Values estimated by a neural network for materials that may not exist (not first-principles results)

BaBiFMg [P4/nmm, tetragonal] / ML-r2SCAN+rVV10 / spacing of the two lowest CBs: 0.46 eV
Bi₂Cl₄GaHTe₂ [C2/c, monoclinic] / ML-r2SCAN+rVV10 / spacing of the two lowest CBs: 0.39 eV
Ag₂HgS₄Si [C2/m, monoclinic] / ML-r²SCAN / spacing of the two lowest CBs: 1.53 eV
Nb₂O₂₁P₆Sr [C2/m, monoclinic] / ML-r²SCAN / spacing of the two lowest CBs: 0.05 eV